According to ML-r2SCAN, monoclinic intermetallic MnPdAu in Cm has an elastic constant C33 of 211 GPa.
At the ML-r2SCAN level, CuPSe in P21/c shows an elastic constant C33 of 120 GPa.
At the ML-r2SCAN level, BaPdAl2In4 in R-3m shows an elastic constant C33 of 81 GPa.
According to ML-r2SCAN, La3CoAg in P21/m has an elastic constant C33 of 52 GPa.
At the ML-r2SCAN+U level, triclinic FeIrO₈P₂ in P1̄ shows an elastic constant C33 of 136 GPa.
At the ML-r2SCAN+rVV10 level, Y2S in P4/nmm shows an elastic constant C33 of 133 GPa.
At the ML-r2SCAN level, Pd5Pt in Cmmm shows an elastic constant C33 of 249 GPa.
According to ML-r2SCAN, Sr2Ni5Zn5 in Pmmm has an elastic constant C33 of 169 GPa.